Task: estimate the ML-DFT-r2SCAN result for IrZrSc3(20-1) surface in #12.
Answer: surface energy γ 1.33 J/m^2